Estimates, from a fitted model

For each compound: ML-estimated elastic stiffness c_12 [gigapascals]; ML-estimated bulk modulus [GPa]; ML-estimated melting point T_m [K]; ML-estimated thermal conductivity κ [W/(m K)]; ML-estimated characteristic Debye temperature [K]
MnPtW | 174, 237, 2103, 19.7, 330
Li$_{0.5}$Rb$_{0.5}$CaF$_3$ (Pm$\bar{3}$m, #221) | 28.4, 57, 1259, 2.18, 430
Au$_{0.9}$Ru$_{0.1}$ | 143, 163, 1193, 33.9, 160
Cs$_3$N | 7.1, 10.3, 571, 0.77, 86
Rb$_2$Y$_2$Zn$_3$O$_{13}$C$_3$ | 58, 71, 1332, 1.62, 370
Fe$_2$RuIn | 140, 155, 1477, 14.9, 300
EuI$_3$ | 8.5, 17.0, 841, 0.95, 120
Mn0.97Au0.03 | 63, 125, 1473, 5.3, 410
Dy3Fe29Si4B10 | 102, 183, 1686, 9.0, 500
Fe$_{0.98}$Mg$_{0.02}$CO$_3$ | 113, 118, 1214, 4.23, 520
Zr$_{1.8}$Ge$_{2.2}$ | 81, 131, 1978, 11.1, 400
KCsCl$_2$ | 7.9, 17.1, 924, 1.38, 180
Cd2Se2Rb2O5 | 38.1, 45.6, 1076, 1.22, 240
Ni$_{0.03}$Mn$_{0.97}$Al$_2$O$_4$ | 169, 200, 2104, 8.3, 700
Nb$_{0.79}$Mo$_{0.21}$ | 140, 188, 2429, 52, 290
AgH$_6$As | 11.1, 15.4, 357, 1.30, 230
CaZrAl$_2$F$_{12}$ | 38.2, 70, 1212, 3.26, 490
RbAgCl$_2$ | 19.0, 24.3, 709, 0.57, 160
V0.83Fe0.17 | 135, 182, 1805, 30.8, 450
F2 | 3.57, 4.01, 78.0, 2.33, 160
Fe0.42Pd3.58 | 138, 189, 1573, 49.8, 290
AlCoSe$_2$ | 41.6, 47.5, 1354, 4.64, 250
N0.024Al0.776Ni6.32W0.88 | 171, 214, 1611, 21.5, 410
Mn$_{0.34}$Fe$_{0.66}$ | 99, 134, 1621, 18.4, 440
Al$_{0.58}$B$_{1.97}$Ti$_{0.42}$ | 90, 201, 2191, 60, 970
Nb$_{3.88}$Ge$_{0.12}$ (Pm$\bar{3}$n, #223) | 135, 186, 2413, 20.7, 280
FRhS | 67, 68, 1226, 9.4, 310
Nb$_3$As$_{4.19}$O$_{2.81}$ | 93, 162, 1608, 5.0, 390
Mg$_{0.92}$Sr$_{0.08}$F$_2$ | 69, 91, 1383, 7.0, 560
B$_2$Sn | 81, 126, 1383, 60, 510
HoB2Pd2C | 161, 183, 1984, 14.6, 340
I4/mcm CaSn2Co4 | 64, 99, 1269, 6.2, 280